Estimated by a model fitted to DFT

MoN(11-20)/Re(10-11) interface; ML-r2SCAN+rVV10; W<sub>sep</sub>: 5.1 J m-2
P63/mmc Ho(10-10) on P63/mmc Ti2AlC(0001); ML-r2SCAN+rVV10; W<sub>sep</sub>: 3.1 J m-2
Ti<sub>2</sub>O(10-10)/TiN(100) interface; ML-r2SCAN+rVV10; W<sub>sep</sub>: 3.5 J m-2
Ti<sub>3</sub>AlC(111)/TaNi<sub>2</sub>(110) interface; ML-r2SCAN+rVV10; W<sub>sep</sub>: 4.5 J m-2
HfIr<sub>3</sub>(111)/SrZnO<sub>2</sub>(001) interface; ML-r2SCAN+rVV10 (remark: this method failed a lab check: work of separation); W<sub>sep</sub>: 2.2 J m-2
Ta<sub>5</sub>Ge<sub>3</sub>(110)/trigonal La<sub>2</sub>O<sub>3</sub>(0001) interface; ML-r2SCAN+rVV10 (remark: this method failed a lab check: work of separation); W<sub>sep</sub>: 2.2 J m-2
NbN(110)/Ga(010) interface; ML-r2SCAN+rVV10 (remark: this method has passed no lab check, and failed one on pairs that react); W<sub>sep</sub>: 2.6 J m-2
HfGe<sub>2</sub>(010)/BaSiN<sub>2</sub>(010) interface; ML-r2SCAN+rVV10 (remark: this method failed a lab check: work of separation); W<sub>sep</sub>: 0.8 J m-2
I4/mcm W2B(211) on Cmcm AgCuS(010); ML-r2SCAN+rVV10 (remark: this method failed a lab check: work of separation); W<sub>sep</sub>: 3 J m-2
YPt<sub>2</sub>(100)/B<sub>13</sub>C<sub>2</sub>(01-12) interface; ML-r2SCAN+rVV10; W<sub>sep</sub>: 4.1 J m-2
Fm-3m Pd(111) on Cmcm SrSn(010); ML-r2SCAN+rVV10; W<sub>sep</sub>: 2.3 J m-2
YRh<sub>2</sub>(111)/MgB<sub>2</sub>(10-11) interface; ML-r2SCAN+rVV10; W<sub>sep</sub>: 3.2 J m-2
Fd-3m ZrMo2(110) on R-3m RbLaS2(10-14); ML-r2SCAN+rVV10 (remark: this method failed a lab check: work of separation); W<sub>sep</sub>: 1.5 J m-2
Nb<sub>3</sub>Sn(100)/Li(110) interface; ML-r2SCAN+rVV10; W<sub>sep</sub>: 1.8 J m-2
BaMg<sub>2</sub>Bi<sub>2</sub>(0001)/cubic GeTe(100) interface; ML-r2SCAN+rVV10; W<sub>sep</sub>: 0.7 J m-2
LuPd(100)/ScAl<sub>3</sub>(111) interface; ML-r2SCAN+rVV10; W<sub>sep</sub>: 2.9 J m-2